Estimates for ideal, clean interfaces

{"formula": "hexagonal Hf5Ge3 (10-11) on tetragonal Th2N2Te (103)", "xc": "surrogate r2SCAN+rVV10", "remark": "this method failed a lab check: work of separation", "interface separation energy [J m⁻²]": 1.9}